| Compound | Functional | Remark | Young's modulus [GPa] |
|---|---|---|---|
| a-Ta18Sc7.1Ti3.5La3.5O67.9 | ML-r2SCAN+rVV10 | a learned potential made the glass | 102 |
| amorphous Zr63Pb20Hf17 oxide | ML-r2SCAN+rVV10 | a learned potential made the glass | 104 |
| a-Hf17.6Nb5.7Al5.3Si4.7O66.7 | ML-r2SCAN+rVV10 | a learned potential made the glass | 121 |
| a-Al30.1Ta9.5O43.5N16.9 | ML-r2SCAN+rVV10 | a learned potential made the glass | 164 |
| a-InGeSe (atomic ratio In:Ge:Se = 18:58:24) | ML-r2SCAN+rVV10 | a learned potential made the glass | 57 |
| a-B18.6Si11.1K8.7Al2.9O58.8 | ML-r2SCAN+rVV10 | a learned potential made the glass | 33 |
| amorphous Si48B27N25 oxide | ML-r2SCAN+rVV10 | a learned potential made the glass | 52 |
| a-Al12.3P10.6Si7.4Ba4.9O64.7 | ML-r2SCAN+rVV10 | a learned potential made the glass | 59 |
| amorphous SrO0.21N0.52 | ML-r2SCAN+rVV10 | a learned potential made the glass | 35 |
| amorphous ZrNiTi alloy (atomic ratio Zr:Ni:Ti = 60:22:18) | ML-r²SCAN | a learned potential made the glass; the modulus is about 15% above a fully relaxed glass's | 72 |
| amorphous Ta70Y15Fe15 oxide | ML-r2SCAN+rVV10 | a learned potential made the glass | 94 |
| amorphous Sn45In39Sb8Ta8 oxide | ML-r2SCAN+rVV10 | a learned potential made the glass | 116 |
| amorphous WNiB alloy (atomic ratio W:Ni:B = 74:16:10) | ML-r²SCAN | a learned potential made the glass; the modulus is about 15% above a fully relaxed glass's | 225 |
| a-La15.8Zr12.4Al9.4O62.5 | ML-r2SCAN+rVV10 | a learned potential made the glass | 104 |
| a-ZrZnOH (atomic ratio Zr:Zn:O:H = 61:25:6:8, mass density 2.655 g cm⁻³) | ML-r2SCAN+rVV10 | a learned potential made the glass | 110 |
| a-Sn21.7Al11.8Ga2.1O64.3 | ML-r2SCAN+rVV10 | a learned potential made the glass | 143 |
| amorphous Co77Ta14B9 | ML-r²SCAN | a learned potential made the glass; the modulus is about 15% above a fully relaxed glass's | 169 |
| amorphous Sb23Ge42S35 | ML-r2SCAN+rVV10 | a learned potential made the glass | 38 |
| amorphous Zr51Al28Sr16La5 oxynitride with 38% N | ML-r2SCAN+rVV10 | a learned potential made the glass | 117 |
| a-Hf24.5Nb6.2La2O67.4 | ML-r2SCAN+rVV10 | a learned potential made the glass | 131 |
| a-La23.4Ta7.2Ti5.4O64 | ML-r2SCAN+rVV10 | a learned potential made the glass | 87 |
| a-In25.8Al10.2Mg4.9O59 | ML-r2SCAN+rVV10 | a learned potential made the glass | 115 |
| a-GeSiSbTe (atomic ratio Ge:Si:Sb:Te = 7:11:6:76) | ML-r2SCAN+rVV10 | a learned potential made the glass | 19 |
| a-Ba18.9Ge13.9La8.2O59 | ML-r2SCAN+rVV10 | a learned potential made the glass | 51 |